Rough figures, taken from calculations and perturbed at random.

We report the approximate r²SCAN+rVV10 with HSE06 band edges conduction-band offset (Mo0.25W0.75Se2 minus MoSeTe) for the MoxW1−xSe2 (x = 0.25)/MoSeTe vdW heterojunction as about 0.43 eV.
For WTe2 on Mo0.75W0.25Se2 (remark: this method failed a lab check: barrier for holes), the approximate r²SCAN+rVV10 with HSE06 band edges valence-band offset (Mo0.75W0.25Se2 minus WTe2) is -1.07 eV.
System: aluminum substituted for gallium or indium at the interface between In0.25Ga0.75N and the GaN(0001) substrate (2.85×10¹⁴ per cm²); functional: approximate DFT (r2SCAN); shift of the VBO and CBO (In0.25Ga0.75N − GaN): 0.0 eV.
Here the 3D migration barrier for Pt hopping between interstitial positions in bixbyite scandium(III) oxide (q = +2) is given by approximate DFT (r2SCAN) as about 1.41 eV.
